Compound	Space group	Case	Theory	Remark	Result
I4$_1$/amd YSi$_2$ (103) on F$\bar{4}$3m ZnSe (110)	-	-	ML-r2SCAN+rVV10	this method failed a lab check	W$_{sep}$ 0.59 J/m^2
(110) B2 RhZn surface	-	-	ML-r2SCAN	-	work function 4.85 eV
glassy zirconium silicon magnesium titanium oxide (Zr$_{0.52}$Si$_{0.28}$Mg$_{0.15}$Ti$_{0.05}$O$_{1.85}$)	-	-	ML-r2SCAN with HSE06's shift	a learned potential made the glass; this method failed a lab check	estimated optical band gap (Tauc) 4.85 eV
HfSnSe$_3$ (hafnium tin selenide)	P2$_1$/m	hafnium self-interstitial, growth conditions giving the lowest defect formation energy	ML-r2SCAN+rVV10 with HSE06 band edges	further charges may be stable	formation energy for E$_F$ in the middle of the band gap 2.02 eV
β-ScGaO3/β-Al1.25Ga0.75O3 on β-Ga2O3(010)	-	-	an ML model of a dielectric-dependent hybrid with spin–orbit coupling	this method failed a lab check	valence band offset of β-ScGaO$_3$ with respect to β-Al$_{1.25}$Ga$_{0.75}$O$_3$ 0.18 eV
In$_{0.5}$Ga$_{0.5}$Sb/In$_{0.875}$Al$_{0.125}$As$_{0.75}$Sb$_{0.25}$ heterojunction on a (001) InAs substrate	-	-	ML-HSE06 with spin–orbit coupling	this method failed a lab check	conduction band offset of In$_{0.875}$Al$_{0.125}$As$_{0.75}$Sb$_{0.25}$ with respect to In$_{0.5}$Ga$_{0.5}$Sb -0.59 eV
Nb$_2$Fe$_5$As$_3$N	R3m	-	ML-r2SCAN	-	plasma frequency ω$_p$ 1.24 eV
LaCuS2	P3m1	at 300 K	ML-r2SCAN+rVV10	-	κ$_L$ (isotopically pure) 2.67 W/m·K
Pn$\bar{3}$m Cu$_2$O (111) on R$\bar{3}$m KErS$_2$ (10$\bar{1}$4)	-	-	ML-r2SCAN+rVV10	this method failed a lab check	W$_{sep}$ 1.21 J/m^2
KTaO$_3$/LaLuO$_3$ heterojunction on a (001) PrScO$_3$ substrate	-	-	an ML model of a dielectric-dependent hybrid with spin–orbit coupling	this method failed a lab check	valence band offset of KTaO$_3$ with respect to LaLuO$_3$ -0.39 eV
Sr$_2$PtB$_{10}$ (strontium platinum boride)	Pbam	-	ML-r2SCAN	-	heat of formation -0.49 eV atom⁻¹
amorphous Hf67Sc21Si12 oxide	-	-	ML-r2SCAN	a learned potential made the glass	zero-frequency dielectric constant 17.1